Estimates, from a fitted model

Columns: ML-estimated polycrystalline bulk modulus [GPa]; ML-estimated thermal conductivity [W/(m K)]; ML-estimated T_m [K]; ML-estimated Debye θ [kelvins]; ML-estimated volume per atom [Å³/atom]
lanthanum indium oxide La3InO6 126, 3.4, 2300, 355, 16.39
bismuth hydride Bi4H4 29.5, 26, 430, 124, 19.36
C3N3P3S13Zn4 (P21, no. 4) 23.5, 1.5, 790, 251, 21.4
lutetium sulfide Lu3S 73, 9, 2000, 218, 24.1
intermetallic YAl3Ni2 116, 29, 1700, 490, 15.98
cadmium iodide CdI 20.0, 0.74, 690, 123, 33.8
intermetallic Er2Co2Al0.95Ga0.05 97, 6.5, 1300, 271, 18.24
ErPdRh4 191, 26, 1900, 315, 15.93
EuIn2Cl7O25 23.9, 1.8, 530, 255, 14.54
AsGaPt2 157, 10, 1200, 237, 16.29
Fe(SbO3)2 178, 13, 1600, 513, 11.37
Cu0.05Xe0.95 4.61, 1.8, 190, 69.2, 55.9
pyrochlore terbium ruthenate 197, 3.9, 2000, 477, 11.98
CdSb2Sn 47.9, 3.4, 680, 197, 33.9
Ti3Si2O10 124, 5.2, 1700, 677, 11.56
Y2SeO4 99, 2.6, 1800, 371, 14.89
Te4AuF 34.6, 0.9, 790, 166, 26.6
manganese zinc fluoride MnZnF6 32.6, 2.9, 920, 385, 11.90
intermetallic W3Sn 259, 32, 2400, 348, 16.46
Al4GeC4 167, 11, 1800, 722, 11.73
Co2O 163, 19, 1500, 363, 10.38
intermetallic EuRhSn3 68, 12, 1200, 197, 24.0
Cs2Sr(CO3)2 34.8, 1.0, 1100, 231, 17.37
silver niobium carbide AgNb2C 171, 21, 1900, 311, 14.87